Surrogate-model predictions for real and hypothetical materials (not simulated directly):

K2ZrTe3 (potassium zirconium telluride) (C2/m, No. 12) by ML-r2SCAN+rVV10 shifted to the HSE06 gap -> α_dir(589 nm) 17 per μm
Rb2SeI2Br4 (I4/mmm, No. 139) by ML-r2SCAN+rVV10 shifted to the HSE06 gap -> α_dir(589 nm) 0 per μm
RbLa4VTeO12 (P1, No. 1) by ML-r2SCAN shifted to the HSE06 gap -> α_dir(589 nm) 0 per μm
Rb2SiS3 (Cmc2_1, No. 36) by ML-r2SCAN shifted to the HSE06 gap -> α_dir(589 nm) 0 per μm
TlAsS2 (R-3m, No. 166) by ML-r2SCAN+rVV10 shifted to the HSE06 gap -> α_dir(589 nm) 12 per μm
SrY2Te4 (Cmcm) by ML-r2SCAN+rVV10 shifted to the HSE06 gap -> α_dir(589 nm) 2 per μm
C14H16O8S (P2_1, No. 4) by ML-r2SCAN+rVV10 shifted to the HSE06 gap -> α_dir(589 nm) 0 per μm
Sr8Sc3AlB4O20 (R32, No. 155) by ML-r2SCAN+U shifted to the HSE06 gap -> α_dir(589 nm) 0 per μm
Na2Mg2RuH8 (sodium magnesium ruthenium hydride) (Pbam, No. 55) by ML-r2SCAN shifted to the HSE06 gap -> α_dir(589 nm) 0 per μm
(NH4)2MoO4 (C2/m) by ML-r2SCAN+rVV10 shifted to the HSE06 gap -> α_dir(589 nm) 0 per μm
GeC6N4H8F6 (Cmmm, No. 65) by ML-r2SCAN+rVV10 shifted to the HSE06 gap -> α_dir(589 nm) 0 per μm
Tl4GeO4 (P-1) by ML-r2SCAN shifted to the HSE06 gap -> α_dir(589 nm) 0 per μm
KEu2Cu2F11 (potassium europium copper fluoride) (I-4m2, No. 119) by ML-r2SCAN+U shifted to the HSE06 gap -> α_dir(589 nm) 0 per μm
TlSb2(VO4)(SO4)2 (P-1, No. 2) by ML-r2SCAN shifted to the HSE06 gap -> α_dir(589 nm) 0 per μm
K2BaNa2Ag3Sb3 (P-1, No. 2) by ML-r2SCAN+rVV10 shifted to the HSE06 gap -> α_dir(589 nm) 25 per μm
Cs9Li6Ge2NO15 (R3) by ML-r2SCAN shifted to the HSE06 gap -> α_dir(589 nm) 0 per μm